Properties predicted by machine learning for known or invented materials (not first-principles results):

amorphous Si-Lu-O (cation ratio Si:Lu = 50:50)
functional: ML-r²SCAN+rVV10
remark: a learned potential made the glass
formation energy: -3.4 eV atom⁻¹

Li4NbO12Ta3 (R3), N-for-O substitution, growth conditions most conducive to defect formation
functional: ML-r²SCAN with HSE06 band edges
remark: further charges may be stable
midgap formation energy: 2.1 eV

LiNa3Te2 (P-4m2)
functional: ML-r²SCAN+rVV10
formation energy per atom: -1.1 eV atom⁻¹

ZnSr2O3 (Immm), O vacancy, in the growth that favours it most
functional: ML-r²SCAN with HSE06 band edges
remark: further charges may be stable
midgap formation energy: 0.1 eV

AlIr2Ti(331) surface (Cmcm)
functional: ML-r²SCAN
specific surface energy: 2.3 J m⁻²

Au3O2Sb2Sm2Y (I-42d)
functional: ML-HSEsol
static relative permittivity: 26

IrMn (Pm-3m)
functional: ML-r²SCAN
intraband plasma frequency: 5.5 eV

Al3GaN4 (Cm), P-for-N substitution
functional: ML-HSE
remark: further charges may be stable
transition level ε(1+/0) measured from the VBM: 0.8 eV

MgSiSr (Pnma), vacancy on the Si sublattice
functional: ML-HSE
remark: further charges may be stable
transition level ε(1+/0) measured from the VBM: 0.4 eV

rhombohedral RbNdS2(0001)/tetragonal CuAl2(110) interface, fit 3
functional: ML-r²SCAN+rVV10
remark: this method failed a lab check
work of separation: 0.3 J m⁻²

ScGaN2 (R-3m)
functional: ML-HSE
clamped-ion dielectric permittivity ε(∞): 7.3

amorphous Nb67Hf33 oxide
functional: ML-r²SCAN
remark: a learned potential made the glass
dielectric constant κ (static): 21

amorphous Ge19Sb22Te59
functional: ML-r²SCAN
remark: a learned potential made the glass
dielectric constant κ (static): 40

Nb2Bi3NO12 (P-42m)
functional: ML-r²SCAN
estimated band gap: 2.2 eV

HgCd2Se3 (Cc)
functional: ML-r²SCAN and r²SCAN+rVV10
clamped-ion dielectric permittivity ε(∞): 8

PtPdGa2 (Pnma), neutral Pt vacancy, Pt-rich
functional: ML-r²SCAN
E_f: 1.7 eV

WNi4 contact to BeTe(110)
functional: ML-r²SCAN with HSE06 band edges
remark: this method failed a lab check
barrier height ΦBn: 1.7 eV

monolayer Sb2Te3 in contact with Hf(0001)
functional: ML-r²SCAN+rVV10
unrelaxed separation energy per unit area: 3.6 J m⁻²

Hf3N10S2Zr9 (Pm)
functional: ML-r²SCAN+D4
bulk modulus B0: 233 GPa

C2H6N4O4PRb(010) surface (Fdd2), from the bulk band edges
functional: ML-r²SCAN+rVV10
ionization potential (IP): 6.5 eV

amorphous HfBaO$_{x}$N$_{y}$ (Hf:Ba = 67:33, O:N = 60:40)
functional: ML-r²SCAN+rVV10
remark: a learned potential made the glass
gravimetric density: 7.9 g cm⁻³

C15H20N4(20-5) surface (C2/m), from the bulk band edges
functional: ML-HSE
ionization potential (IP): 5.3 eV

Cs2TcI4Cl2 (I4/mmm), (101) surface
functional: an ML model of the study of adsorption in HSE06+D4 (starting from r²SCAN+rVV10's structures)
ΔE_ads(CO) at the HSE06-D4 level: -0.2 eV

HfRh3 contact to GaP(110)
functional: ML-r²SCAN with HSE06 band edges
remark: this method failed a lab check
barrier height ΦBn: 1.2 eV